Approximate values: calculated results with some random noise added.

Evaluating the E$_{c}$(TeO$_{2}$) - E$_{c}$(Al$_{2}$Ge$_{2}$O$_{7}$) for the TeO$_{2}$ (100)/Al$_{2}$Ge$_{2}$O$_{7}$ (100) interface with approximate r2SCAN+rVV10 with HSE06 band edges gives about -0.51 eV.
For the E$_{c}$(BaO$_{2}$) - E$_{c}$(CaSnO$_{3}$) of I4/mmm BaO2(001) on R-3 CaSnO3(10-14), approximate r2SCAN+rVV10 with HSE06 band edges yields 0.1 eV.
Modelling the MoSe$_{2}$ (0001)/ZnSe (110) interface with approximate r2SCAN+rVV10 with HSE06 band edges, one finds that the E$_{c}$(MoSe$_{2}$) - E$_{c}$(ZnSe) is -0.5 eV.
Estimated E$_{c}$(CaCN$_{2}$) - E$_{c}$(SrTiO$_{3}$) for the CaCN$_{2}$ (01$\bar{1}$2)/SrTiO$_{3}$ (100) interface (approximate r2SCAN+rVV10 with HSE06 band edges): about 2.17 eV.
[approximate r2SCAN+rVV10 with HSE06 band edges] The E$_{c}$(Ga$_{2}$O$_{3}$) - E$_{c}$(ZnSnAs$_{2}$) for the monoclinic Ga$_{2}$O$_{3}$ (100)/ZnSnAs$_{2}$ (100) interface is about -0.3 eV.
Method: approximate r2SCAN+rVV10 with HSE06 band edges; property: E$_{c}$(SiC) - E$_{c}$(Ta$_{2}$O$_{5}$); structure: the 4H SiC (11$\bar{2}$0)/Ta$_{2}$O$_{5}$ (100) interface; value: about 0.0 eV.
The table lists the approximate r2SCAN+rVV10 with HSE06 band edges E$_{c}$(AlGaN$_{2}$) - E$_{c}$(FeP$_{2}$) for the AlGaN$_{2}$ (100) [wurtzite (11-20)]/FeP$_{2}$ (010) interface as about 1.90 eV.
Modelling the ZnSe (100)/LaYO$_{3}$ (100) interface with approximate r2SCAN+rVV10 with HSE06 band edges, one finds that the E$_{c}$(ZnSe) - E$_{c}$(LaYO$_{3}$) is -2.14 eV.
We consider the PbTi$_{3}$O$_{7}$ (001)/CaF$_{2}$ (111) interface, for which the approximate r2SCAN+rVV10 with HSE06 band edges E$_{c}$(PbTi$_{3}$O$_{7}$) - E$_{c}$(CaF$_{2}$) is -2.71 eV.
Question: For the MgS (100)/CaNb$_{2}$O$_{6}$ (010) interface, what is the E$_{c}$(MgS) - E$_{c}$(CaNb$_{2}$O$_{6}$) in approximate r2SCAN+rVV10 with HSE06 band edges? Answer: about 0.48 eV.
For the cubic HfO$_{2}$ (110)/cubic BN (110) interface, we find the approximate r2SCAN+rVV10 with HSE06 band edges E$_{c}$(HfO$_{2}$) - E$_{c}$(BN) to be -1.4 eV.
Property: E$_{c}$(SnO$_{2}$) - E$_{c}$(YScO$_{3}$); system: the SnO$_{2}$ (100)/YScO$_{3}$ (001) interface; approximate r2SCAN+rVV10 with HSE06 band edges value: about -3.05 eV.
